Estimated by a model fitted to DFT

* monoclinic HfO2, Cu in place of one Hf atom paired with interstitial H: surrogate HSE06 (remark: shallow levels aren't counted) transition level above valence band (0/-1) 1.68 eV